Estimated by a model fitted to DFT

Formula & Symmetry & Case & Method & Remark & Result \\
\hline
monoclinic HfO2 & P21/c & complex of indium on the hafnium site and interstitial beryllium & estimated HSE06 & - & binding energy with pair and constituents neutral 3.81 eV \\
4H-SiC & P63mc & one Sb atom in place of a host Si atom and Te at a site normally held by Si on neighbouring sites & surrogate HSE06 & shallow levels aren't counted & +1/0 thermodynamic level below the CBM 0.05 eV \\
wurtzite AlN & - & Mg on the Al sublattice as a nearest neighbour of interstitial N & ML-HSE06 & - & complex binding energy, Mg_Al(-1) + N_i(+1) → Mg_Al–N_i(0) 1.02 eV \\